Estimates, from a fitted model

Re: ML-estimated bandgap of Lu0.46Tb0.54NbO4
It's 4.2 electronvolts. Re: ML-estimated bandgap of AlGa4O8
It's 5.8 electronvolts. Re: ML-estimated bandgap of Ca0.75Ba0.25S
It's 4.2 electronvolts. Re: ML-estimated bandgap of Zn0.88Cd0.12Te
It's 2.2 electronvolts. Re: ML-estimated bandgap of LiZn(SO4)F (lithium zinc fluorosulfate) (No. 15)
It's 6.3 electronvolts. Re: ML-estimated bandgap of NaO5P2
It's 6.5 electronvolts. Re: ML-estimated bandgap of Na2In2GeO6
It's 3.5 electronvolts. Re: ML-estimated bandgap of Cu6AsS5Cl
It's 1.5 electronvolts. Re: ML-estimated bandgap of Zn3Cd0.97Mo0.03Se4
It's 2.8 electronvolts. Re: ML-estimated bandgap of Ag7SbTe6
It's 0.49 electronvolts.